Estimates from a network trained on simulations for known or invented materials (not calculations)

[ML-r²SCAN] Pt alloyed with S (T = 550 K): grain boundary segregation free energy = -1.23 eV
[ML-r²SCAN] Mo alloyed with Ni (T = 700 K): grain boundary segregation free energy = -1.21 eV
[ML-r²SCAN] Au alloyed with Pt (T = 600 K): grain boundary segregation free energy = -0.06 eV
[ML-r²SCAN] Ir alloyed with C (T = 400 K): grain boundary segregation free energy = -1.24 eV
[ML-r²SCAN] Ta alloyed with Ti (T = 450 K): grain boundary segregation free energy = -0.41 eV
[ML-r²SCAN] Ti alloyed with Sb (T = 500 K): grain boundary segregation free energy = -0.32 eV
[ML-r²SCAN] Ag alloyed with Bi (T = 600 K): grain boundary segregation free energy = -0.33 eV
[ML-r²SCAN] Y in Ru at 550 K: grain boundary segregation free energy = -1.13 eV
[ML-r²SCAN] Ta alloyed with In (T = 600 K): grain boundary segregation free energy = -0.36 eV
[ML-r²SCAN] Pd alloyed with B (T = 800 K): grain boundary segregation free energy = -0.30 eV
[ML-r²SCAN] Mo alloyed with H (T = 700 K): grain boundary segregation free energy = -0.83 eV
[ML-r²SCAN] Pb in Rh at 450 K: grain boundary segregation free energy = -0.90 eV
[ML-r²SCAN] Pt alloyed with Rh (T = 850 K): grain boundary segregation free energy = 0.06 eV
[ML-r²SCAN] Rh alloyed with Cd (T = 600 K): grain boundary segregation free energy = -0.60 eV
[ML-r²SCAN] Ti alloyed with Re (T = 800 K): grain boundary segregation free energy = -0.44 eV
[ML-r²SCAN] Cu alloyed with Ba (T = 450 K): grain boundary segregation free energy = -2.33 eV
[ML-r²SCAN] Se in Ti at 850 K: grain boundary segregation free energy = -0.57 eV
[ML-r²SCAN] Ru alloyed with Ti (T = 450 K): grain boundary segregation free energy = -0.28 eV
[ML-r²SCAN] Cu alloyed with As (T = 700 K): grain boundary segregation free energy = -0.59 eV
[ML-r²SCAN] Ag alloyed with In (T = 500 K): grain boundary segregation free energy = -0.13 eV
[ML-r²SCAN] Ag alloyed with Sr (T = 650 K): grain boundary segregation free energy = -0.89 eV
[ML-r²SCAN] Au alloyed with Hf (T = 700 K): grain boundary segregation free energy = -0.16 eV
[ML-r²SCAN] Mo alloyed with Co (T = 550 K): grain boundary segregation free energy = -1.06 eV
[ML-r²SCAN] Be in Cu at 800 K: grain boundary segregation free energy = -0.40 eV
[ML-r²SCAN] Mo alloyed with Pd (T = 550 K): grain boundary segregation free energy = -1.18 eV
[ML-r²SCAN] Mo alloyed with P (T = 750 K): grain boundary segregation free energy = -1.78 eV
[ML-r²SCAN] arsenic in hexagonal close-packed cobalt at 800 K: grain boundary segregation free energy = -0.49 eV
[ML-r²SCAN] K in Rh at 700 K: grain boundary segregation free energy = -1.71 eV
[ML-r²SCAN] Rh alloyed with Pd (T = 600 K): grain boundary segregation free energy = -0.24 eV
[ML-r²SCAN] Hg in Ag at 400 K: grain boundary segregation free energy = -0.15 eV
[ML-r²SCAN] Ni alloyed with La (T = 450 K): grain boundary segregation free energy = -2.20 eV
[ML-r²SCAN] Cu alloyed with P (T = 550 K): grain boundary segregation free energy = -0.87 eV